Properties predicted by machine learning for known or invented materials.

[ML-r²SCAN+rVV10] GeSbTeS glass (atomic ratio Ge:Sb:Te:S = 5:10:34:51) (remark: a learned potential made the glass): ρ = 4.19 g/cc